formula; space group; system; theory; remark; result
Cs4CuGaSe4; I222; -; ML-DFT-HSE06; -; predicted electronic band gap 2.77 eV
β-Al0.75In0.5Ga0.75O3/β-Al2O3 heterojunction grown on β-Al0.25Ga1.75O3(001); -; -; an ML model of a dielectric-dependent hybrid with spin–orbit coupling; this method failed a lab check; valence band step from β-Al2O3 to β-Al0.75In0.5Ga0.75O3 0.50 eV
c-BN(110) contacted by Tl; -; -; ML-DFT-r2SCAN; -; specific interface energy γi 3.49 J/m2
In0.6875Al0.3125As0.875P0.125/In0.625Ga0.375As0.8125Sb0.1875 heterojunction grown on InAs(001); -; -; ML-HSE06 with spin–orbit coupling; this method failed a lab check; valence band step from In0.625Ga0.375As0.8125Sb0.1875 to In0.6875Al0.3125As0.875P0.125 -0.31 eV
C14H28CuBi2O12S2; P-1; -; ML-r2SCAN+rVV10; -; valence-band hole effective mass 16.7 m_e
Y2Rh12Si7; P3m1; -; ML-DFT-r2SCAN; -; bare plasma frequency ωpl 2.22 eV
ZnCu2GeAs8S10; C2/m; Zn migration by the vacancy mechanism, charge: 2, path: the easiest; ML-r2SCAN on a learned potential's paths; -; diffusion energy barrier 1.26 eV
Cu3Nb on amorphous Al2O3; -; -; ML-DFT-r2SCAN; a learned potential made the glass; work of separation with slabs frozen at the interface geometry 1.18 J/m2
(0001) Sb2S3 surface; R-3m; -; ML-RPBE; -; DFT-RPBE adsorption energy E_ads of H 1.00 eV
amorphous Ir75Li25 oxide; -; -; ML-DFT-r2SCAN; a learned potential made the glass; static k value 13.9
ZnTi(GaO3)2; R-3; temperature: 300; ML-DFT-r2SCAN; -; isotropic average of the lattice thermal conductivity tensor at 300 K without isotopic disorder (phonon Boltzmann equation, r2SCAN meta-GGA) 5.2 W/m·K
InAl2Sb3; Cc; Gd replacing In (Gd_In), in the growth that favours it most; ML-r2SCAN+rVV10 with HSE06 band edges; further charges may be stable; ΔHf (EF = E_VBM + Eg/2) 1.84 eV